Estimates, from a fitted model

CuVS2 [Pnma] shows an ML-estimated Young modulus of around 120 GPa.